Surrogate-model predictions

With estimated HSE, we obtain for the Be_In-V_In complex in bixbyite indium oxide a binding energy (Be_In′ + V_In′′ ⇌ (Be_In–V_In)′′′, energy released on pairing) of 0.09 eV.

With estimated HSE, we obtain for Mn on Al's site next to a vacancy of Al in wurtzite AlN in P63mc a binding energy (Mn_Al^{×} + V_Al^{×} ⇌ (Mn_Al–V_Al)^{×}, energy released on pairing) of 0.72 eV.

With ML-predicted HSE, we obtain for the Zn_Zr-N_i complex in baddeleyite (zirconia) a binding energy (EF at the CBM, energy released on pairing) of -0.52 eV.

Calculations on the Al_As-Ni_i complex in AlAs (aluminum arsenide) with ML-predicted HSE yield a binding energy (Al_As′′ + Ni_i^{×} ⇌ (Al_As–Ni_i)′′, energy released on pairing) of 0.59 eV.

Calculations on La on In's site next to Sr on Ga's site in InGaZnO4 in P2/m (an ordered alloy) with ML-HSE yield a binding energy (La_In^{×} + Sr_Ga^{×} ⇌ (La_In–Sr_Ga)^{×}, energy released on pairing) of 0.08 eV.

Calculations on the N_O-Sn_Hf complex in monoclinic hafnium oxide with ML-predicted HSE yield a binding energy (N_O^{••••} + Sn_Hf^{×} ⇌ (N_O–Sn_Hf)^{••••}, energy released on pairing) of 0.36 eV.

Calculations on Cl on C's site next to O on C's site in 4H-SiC in P63mc with ML-estimated HSE yield a binding energy (Cl_C′ + O_C^{×} ⇌ (Cl_C–O_C)′, energy released on pairing) of 1.23 eV.

With surrogate HSE, we obtain for the Nb_Al-Al_i complex in corundum (alumina) a binding energy (Nb_Al′ + Al_i^{•} ⇌ (Nb_Al–Al_i)^{×}, energy released on pairing) of 2.8 eV.

Calculations on the N_O-P_O complex in MgO (magnesium oxide) with ML-estimated HSE yield a binding energy (N_O^{•} + P_O^{•} ⇌ (N_O–P_O)^{••}, energy released on pairing) of 2.5 eV.

Calculations on the Bi_Si-Cu_i complex in Si (silicon) with ML-estimated HSE yield a binding energy (EF at the CBM, energy released on pairing) of 0.31 eV.

With ML-predicted HSE, we obtain for Ga on Si's site next to P on O's site in α-quartz SiO2 in P3221 a binding energy (Ga_Si^{×} + P_O^{•} ⇌ (Ga_Si–P_O)^{•}, energy released on pairing) of 3.38 eV.

With ML-estimated HSE, we obtain for S on N's site next to Ti on Ga's site in wurtzite GaN in P63mc a binding energy (EF at midgap, energy released on pairing) of -0.55 eV.